Estimated by a model fitted to DFT

{"compound": "monoclinic HfO2", "system": "Fe_Hf-S_O complex", "method": "ML-estimated HSE06", "remark": "shallow levels aren't counted", "+2/+1 charge-state transition energy above the VBM [eV]": 1.94}